Estimated by a model fitted to DFT

## wurtzite ZnO (P63mc), 1NN complex of a single Mn interstitial with Ga occupying one Zn site
estimated HSE06 results
binding energy (positive if they attract) (Ga_Zn(+1) + Mn_i(+3) → Ga_Zn–Mn_i(+4)): -1.46 eV